## O8Pd5Y5Zn in I4/mmm, #139
ML-DFT (r2SCAN) results
mean sound velocity vm: 2.8 km/s

## N4H22Br3O10Pr in P-1
ML-r2SCAN+rVV10 results
mean sound velocity vm: 2.1 km/s

## CoCrO4Ru in Pnma, #62
ML-r2SCAN+U results
mean sound velocity vm: 4.1 km/s

## Ba2CuO8P2 in P-1, #2
ML-DFT (r2SCAN) results
mean sound velocity vm: 2.8 km/s

## AuIr3 in Pm-3m
ML-DFT (r2SCAN) results
mean sound velocity vm: 2.8 km/s

## Sc3Ru3SiSb2 in P-62m
ML-DFT (r2SCAN) results
mean sound velocity vm: 3.6 km/s

## Nb2NSe2 in P-3m1
ML-r2SCAN+rVV10 results
mean sound velocity vm: 2.6 km/s

## Ca2O6SbTa in C2/m, #12
ML-DFT (r2SCAN) results
mean sound velocity vm: 3.4 km/s

## CaS6Sr5 in C2/m, #12
ML-r2SCAN+rVV10 results
mean sound velocity vm: 3.6 km/s

## Cu6Sb2Sr in P-42m, #111
ML-DFT (r2SCAN) results
mean sound velocity vm: 2.0 km/s

## Ba2La6Mg3Pb in Amm2, #38
ML-DFT (r2SCAN) results
mean sound velocity vm: 1.8 km/s

## BePd4Te3 in Cmmm, #65
ML-r2SCAN+rVV10 results
mean sound velocity vm: 1.8 km/s

## AuBaZn2 in Cmcm, #63
ML-DFT (r2SCAN) results
mean sound velocity vm: 1.7 km/s

## H4Hf5S2 in I4/mmm, #139
ML-DFT (r2SCAN) results
mean sound velocity vm: 2.4 km/s

## AlSc4SeTe2 in P2/m, #10
ML-DFT (r2SCAN) results
mean sound velocity vm: 3.2 km/s

## Hg2InKSe4 in P42/mnm, #136
ML-r2SCAN+rVV10 results
mean sound velocity vm: 1.5 km/s

## CuMg7Mn2 in I4/mmm, #139
ML-DFT (r2SCAN) results
mean sound velocity vm: 3.5 km/s

## Ga3AlO3 in C2/m
ML-DFT (r2SCAN) results
mean sound velocity vm: 3.4 km/s

## Hf28In4Ir21Mn8Rh3 in I4/mmm, #139
ML-DFT (r2SCAN) results
mean sound velocity vm: 2.6 km/s

## B2CaMo3 in P6/mmm, #191
ML-DFT (r2SCAN) results
mean sound velocity vm: 4.0 km/s

## MgRh2Y in P4/mmm, #123
ML-DFT (r2SCAN) results
mean sound velocity vm: 2.9 km/s

## CoGaMg in Pnma, #62
ML-DFT (r2SCAN) results
mean sound velocity vm: 3.1 km/s

## B2EuO11Re2 in P321, #150
ML-r2SCAN+U results
mean sound velocity vm: 2.3 km/s

## Ca4Mg12Ti12Se3S in Pmmm
ML-DFT (r2SCAN) results
mean sound velocity vm: 3.8 km/s